Sc9Tl9Sb5Rh3O14 in P21/m | ML-r²SCAN | plasma frequency: 2.4 eV
Fe4Co3V3Si2C2(100) surface in F-43m | ML-r²SCAN | surface energy: 2.8 J/m2
CuAl2-type Mo2B(101) with a Fe(110) overlayer | ML-r2SCAN+rVV10 (remark: this method failed a lab check) | work of separation: 4.8 J/m²
Bi2Cu in P4/mmm | ML-r²SCAN | predicted band gap: 0.0 eV